ML estimates for known or invented materials (not first-principles results)

ML-DFT (r2SCAN) run on hexagonal intermetallic YbAgSn (space group P-62m) finished: spectral reflectance R(λ) at 450 nm = 51.7 %
ML-r²SCAN+rVV10 and r²SCAN run on cubic ordered Zn0.125Cd0.875Te (space group F-43m) finished: largest longitudinal open-circuit electric field per unit uniaxial stress = 21 mV m/N